Estimates, from a fitted model

The ML-estimated static dielectric constant ε_s of LaH6C3O9 is 6.4 at ambient temperature.